Estimated by a model fitted to DFT

cubic BN, As_N-S_N pair | ML-estimated HSE06 | binding energy (positive if they attract) (between neutral defects) -0.28 eV
2H-WSe2 (space group P63/mmc), nearest-neighbour configuration of the V_W defect and the Be_i defect | ML-HSE06 | binding energy for v_W(-1) + Be_i(+1) → v_W–Be_i(0) 2.42 eV
diamond, one Mg atom in place of a host C atom as a nearest neighbour of one K atom in an interstitial position | ML-HSE06 | charge-neutral pair binding energy 5.95 eV
HfZrO4 (space group Pc), nearest-neighbour pair of one Mg atom in place of a host Zr atom and the Zr vacancy, an ordered alloy | ML-estimated HSE06 | binding energy for E_F pinned at the conduction band's bottom -0.88 eV
crystalline InGaZnO4, with Ga and Zn ordered in rows, 1NN complex of Si on the Ga sublattice with Hf occupying one In site | ML-estimated HSE06 | binding energy (positive if they attract) (Hf_In(+1) + Si_Ga(+1) → Hf_In–Si_Ga(+2)) -0.13 eV
hexagonal La2O3 (space group P-3m1), Be_La-F_i pair | ML-estimated HSE06 | neutral-state association energy 1.1 eV
monoclinic HfO2, interstitial manganese beside sodium on the hafnium site | ML-HSE06 | neutral-state association energy 7.29 eV
rock-salt MgO, Li on the Mg site next to N at an O site | ML-HSE06 | charge-conserving binding energy for Li_Mg(0) + N_O(+4) → Li_Mg–N_O(+4) 2.52 eV